- Co$_{7}$Ge (Fm$\bar{3}$m): ML-DFT-r2SCAN modulus of elasticity in shear 78 GPa
- K2Sr3I8 (C2/m): ML-r2SCAN+rVV10 modulus of elasticity in shear 4.24 GPa